Properties predicted by machine learning for known or invented materials (not simulated directly)

ML-r2SCAN on a learned potential's paths run on cubic In2Se (Pn-3m), In vacancy (v_In) diffusion, ion charge: 1, path: the easiest finished: migration barrier = 0.20 eV
ML-r2SCAN on a learned potential's paths run on monoclinic Ba(O2)2 (P21/c), O interstitial migration, ion charge: 3, path: the easiest finished: migration barrier = 0.69 eV
ML-r2SCAN+U+rVV10 on a learned potential's paths run on rhombohedral NiBr2 (R-3m), Ni vacancy (v_Ni) diffusion, ion charge: 2, path: the easiest finished: migration barrier = 1.04 eV
ML-HSE06 on a learned potential's paths run on cubic Rb3Li2Cu3F11 (Pm-3m), Rb vacancy (v_Rb) diffusion, ion charge: 1, path: the easiest finished: migration barrier = 1.21 eV
ML-r2SCAN on a learned potential's paths run on CaCu2O3 (Cmmm), Ca migration by the vacancy mechanism, charge: 2, path: the easiest finished: migration barrier = 1.90 eV
ML-r2SCAN on a learned potential's paths run on orthorhombic Cu2SiS3 (Cmc21), Cu interstitial migration, ion charge: 1, path: the easiest finished: migration barrier = 0.10 eV
ML-r2SCAN on a learned potential's paths run on KCr15S24 (P2/m), S migration by the vacancy mechanism, path: the easiest finished: migration barrier = 1.31 eV
ML-r2SCAN+U on a learned potential's paths run on orthorhombic Gd3Cu6O11 (Pnma), O vacancy (v_O) diffusion, path: the easiest finished: migration barrier = 0.72 eV
ML-r2SCAN on a learned potential's paths run on tetragonal TiGa2SnN4 (I-42m), Ti interstitial migration, ion charge: 2, path: the easiest finished: migration barrier = 1.69 eV
ML-r2SCAN on a learned potential's paths run on cubic La2Hf2O7 (Fd-3m), Hf interstitial migration, ion charge: 2, path: the easiest finished: migration barrier = 2.47 eV
ML-r2SCAN on a learned potential's paths run on ZrSi (Pnma), Si migration by the vacancy mechanism, path: the easiest finished: migration barrier = 0.93 eV
ML-HSE06 on a learned potential's paths run on orthorhombic AuCuS (Pnma), Au interstitial migration, ion charge: 1, path: the easiest finished: migration barrier = 0.28 eV
ML-r2SCAN on a learned potential's paths run on tetragonal MnBS2 (I-42d), Mn interstitial migration, ion charge: 1, path: the easiest finished: migration barrier = 0.87 eV
ML-r2SCAN on a learned potential's paths run on cubic MgGa2O4 (Fd-3m), Mg vacancy (v_Mg) diffusion, ion charge: 2, path: the easiest finished: migration barrier = 0.77 eV
ML-r2SCAN on a learned potential's paths run on monoclinic PbCd2HfO6 (P21/c), Hf interstitial migration, ion charge: 2, path: the easiest finished: migration barrier = 1.88 eV
ML-r2SCAN+U on a learned potential's paths run on tetragonal K2FeP2O7 (P-421m), P vacancy (v_P) diffusion, ion charge: 2, path: the easiest finished: migration barrier = 1.92 eV
ML-HSE06 on a learned potential's paths run on orthorhombic MgNiCo2O6 (Pnma), Co interstitial migration, ion charge: 3, path: the easiest finished: migration barrier = 1.27 eV
ML-HSE06 on a learned potential's paths run on tetragonal Ca2ZrO4 (I4/mmm), Ca vacancy (v_Ca) diffusion, ion charge: 2, path: the easiest finished: migration barrier = 0.93 eV
ML-HSE06 on a learned potential's paths run on hexagonal LaInS3 (P63cm), La vacancy (v_La) diffusion, ion charge: 3, path: the easiest finished: migration barrier = 1.57 eV
ML-r2SCAN on a learned potential's paths run on bcc Ru, Ru interstitial migration, path: the easiest finished: migration barrier = 0.33 eV
ML-HSE06 on a learned potential's paths run on rhombohedral Cd7Te6S (R3m), Cd vacancy (v_Cd) diffusion, ion charge: 2, path: the easiest finished: migration barrier = 0.83 eV
ML-HSE06 on a learned potential's paths run on orthorhombic SnO (Pnma), Sn interstitial migration, ion charge: 2, path: the easiest finished: migration barrier = 0.23 eV
ML-HSE06 on a learned potential's paths run on tetragonal Mg3Sb2 (P42/nmc), Sb interstitial migration, ion charge: 3, path: the easiest finished: migration barrier = 0.68 eV
ML-HSE06 on a learned potential's paths run on BaMoO4 (I41/a), Ba migration by the vacancy mechanism, charge: 2, path: the easiest finished: migration barrier = 1.55 eV
ML-r2SCAN on a learned potential's paths run on trigonal Ga12SbAs2P9 (P31m), Sb vacancy (v_Sb) diffusion, ion charge: 3, path: the easiest finished: migration barrier = 2.07 eV
ML-r2SCAN on a learned potential's paths run on hexagonal Zr4AgC2 (P63/mmc), C interstitial migration, path: the easiest finished: migration barrier = 1.35 eV
ML-HSE06 on a learned potential's paths run on Na2SrV3O9 (P21/c), V migration by the interstitial mechanism, charge: 3, path: the easiest finished: migration barrier = 1.20 eV
ML-HSE06 on a learned potential's paths run on rhombohedral GeB2O4 (R-3), B vacancy (v_B) diffusion, ion charge: 2, path: the easiest finished: migration barrier = 1.55 eV
ML-HSE06 on a learned potential's paths run on La2Zr2O7 pyrochlore, La vacancy (v_La) diffusion, ion charge: 3, path: the easiest finished: migration barrier = 2.67 eV
ML-HSE06 on a learned potential's paths run on monoclinic Se11S (P2), Se interstitial migration, ion charge: 3, path: the easiest finished: migration barrier = 0.49 eV
ML-HSE06 on a learned potential's paths run on ZnGa2O4 (Imma), Zn migration by the vacancy mechanism, charge: 2, path: the easiest finished: migration barrier = 0.40 eV
ML-r2SCAN on a learned potential's paths run on monoclinic La3ThO6I (C2/m), La vacancy (v_La) diffusion, ion charge: 3, path: the easiest finished: migration barrier = 2.37 eV